The numbers that follow are not calculations or measurements: all are machine-learned estimates of what the specified method would give. Some random noise has been added.

Applied to substitutional Bi on the S site neighboring substitutional Au on the Mo site in 2H-MoS₂ (P6₃/mmc), estimated hybrid DFT (HSE06) gives the pair binding energy (neutral defects, positive if bound) as 1.0 eV.
Turning to a vacancy with three Be on neighbouring lattice sites in diamond-cubic Ge with the Ta_i defect attached, the estimated hybrid DFT (HSE06) trap binding energy (last interstitial only, all species neutral, positive if trapped) amounts to 2.7 eV.
The binding energy of the complex (positive means attraction) for neutral defects obtained with estimated hybrid DFT (HSE06) for a Na–F defect pair (Na_Ge–F_Ge) in zincblende Si₀.₅Ge₀.₅ (F-43m, alloy with ordered site occupancy) is about 3.1 eV.
Q: What is the estimated DFT (r2SCAN) solute segregation energy (energy with the dopant at its preferred interface site less that with it in the semiconductor) for the Ho2Si2O7/Si (100) interface with one Pd atom in an interstitial position (remark: an idealized interface; a learned potential made the glass)? A: -0.2 eV.
Within estimated DFT (r2SCAN), the best-site segregation energy (interface minus semiconductor interior) for the Hf5Si3/Si (111) interface with Sb on a host lattice site (remark: an idealized interface) comes to -1.0 eV.
The table lists the estimated r2SCAN+rVV10 work of separation after relaxation for VB (111) coated with Pd (111), with a sheet density of 1.1e15 C atoms per cm² at the boundary (remark: this method has passed no lab check, and failed one on pairs that react) as 2.7 J m-2.
Within the estimated hybrid DFT (HSE06) approximation, the pair binding energy for neutral defects (positive if bound) for a Se–N defect pair (SeAs–NAs) in cubic boron arsenide (No. 216) takes the value 0.9 eV.
Method: estimated hybrid DFT (HSE06); property: binding energy (positive if they attract) (between neutral defects); structure: a Na(i)-H(i) pair in 4H-silicon carbide (P63mc); value: 1.5 eV.
Modelling the chlorine-scandium pair (Cl_i–Sc_Si) in Si with estimated hybrid DFT (HSE06), one finds that the binding energy (positive if they attract) (between neutral defects) is 2.2 eV.
